Estimated by a model fitted to DFT

With ML-r2SCAN+rVV10, we obtain for LaRh2(111)/ScB12(111) a work per unit area to separate the interface into two free surfaces of 4.58 J m-2.

With ML-r2SCAN+rVV10, we obtain for P63/mmc AlTi4N3(0001) on Pbcn BiVO4(010) (remark: this method failed a lab check: work of separation) a work per unit area to separate the interface into two free surfaces of 3.6 J m-2.

With ML-r2SCAN+rVV10, we obtain for NiTe2(0001)/NiSb(10-10) a work per unit area to separate the interface into two free surfaces of 0.61 J m-2.

Calculations on P-6m2 MoP(10-11) on Fm-3m CaSe(100) with ML-r2SCAN+rVV10 (remark: this method failed a lab check: work of separation) yield a work per unit area to separate the interface into two free surfaces of 1.54 J m-2.

Calculations on CoSn2(110)/VIr3(111) with ML-r2SCAN+rVV10 yield a work per unit area to separate the interface into two free surfaces of 3.33 J m-2.

With ML-r2SCAN+rVV10, we obtain for Ni2In3(01-11)/hexagonal MoS2(0001) (remark: this method failed a lab check: work of separation) a work per unit area to separate the interface into two free surfaces of 0.54 J m-2.

Calculations on Zr2Ni(110)/ZrMo2(111) with ML-r2SCAN+rVV10 yield a work per unit area to separate the interface into two free surfaces of 5.4 J m-2.

With ML-r2SCAN+rVV10, we obtain for NbAs(001)/Nb(110) a work per unit area to separate the interface into two free surfaces of 4.76 J m-2.

Calculations on ZrSiSe(001)/KF(100) with ML-r2SCAN+rVV10 (remark: this method failed a lab check: work of separation) yield a work per unit area to separate the interface into two free surfaces of 0.28 J m-2.

Calculations on Pm-3m HfRu(111) on I4/mmm In(101) with ML-r2SCAN+rVV10 yield a work per unit area to separate the interface into two free surfaces of 3.42 J m-2.

Calculations on NbRh3(100)/InGa3N4(010) [wurtzite (11-20)] with ML-r2SCAN+rVV10 (remark: this method failed a lab check: work of separation) yield a work per unit area to separate the interface into two free surfaces of 4.01 J m-2.

With ML-r2SCAN+rVV10, we obtain for Ba2Bi2O5(100)/Cu3PSe4(010) a work per unit area to separate the interface into two free surfaces of 0.55 J m-2.

Calculations on TiRe(110)/Bi(0001) with ML-r2SCAN+rVV10 yield a work per unit area to separate the interface into two free surfaces of 2.18 J m-2.

With ML-r2SCAN+rVV10, we obtain for I4/mcm Ta2Ni(101) on Im-3m W(100) a work per unit area to separate the interface into two free surfaces of 6.13 J m-2.

With ML-r2SCAN+rVV10, we obtain for TaN(10-11) (P-6m2)/GdTaO4(001) (remark: this method failed a lab check: work of separation) a work per unit area to separate the interface into two free surfaces of 2.57 J m-2.

With ML-r2SCAN+rVV10, we obtain for Pnma SrY2O4(001) on Pmc21 ScAlN2(110) [wurtzite (10-10)] a work per unit area to separate the interface into two free surfaces of 1.87 J m-2.

Calculations on TbTe(100)/TiW(110) [bcc (110)] with ML-r2SCAN+rVV10 yield a work per unit area to separate the interface into two free surfaces of 2 J m-2.

Calculations on Ru(10-11)/VIr3(111) with ML-r2SCAN+rVV10 yield a work per unit area to separate the interface into two free surfaces of 5.85 J m-2.

With ML-r2SCAN+rVV10, we obtain for a Fe(110)/orthorhombic perovskite-type LaGaO3(100) stack (remark: this method failed a lab check: a work of adhesion's change between two substrates) a reversible work per unit area to separate the interface into two free surfaces of 1.83 J m-2.

With ML-r2SCAN+rVV10, we obtain for a CuAu(101)/fluorite-type CdF2(110) stack (remark: this method failed a lab check: a work of adhesion's change between two substrates) a reversible work per unit area to separate the interface into two free surfaces of 0.91 J m-2.

Calculations on BaSnO3(100)/SiSe2(010) with ML-r2SCAN+rVV10 yield a work per unit area to separate the interface into two free surfaces of 0.37 J m-2.

Calculations on YCu5(0001)/ZnTe(100) with ML-r2SCAN+rVV10 (remark: this method failed a lab check: work of separation) yield a work per unit area to separate the interface into two free surfaces of 1.53 J m-2.

Calculations on P-6m2 ZrTe(11-20) on R-3m TlErS2(0001) with ML-r2SCAN+rVV10 (remark: this method failed a lab check: work of separation) yield a work per unit area to separate the interface into two free surfaces of 0.75 J m-2.

With ML-r2SCAN+rVV10, we obtain for Ru4Si3(001)/body-centered cubic W(110) a work per unit area to separate the interface into two free surfaces of 4.97 J m-2.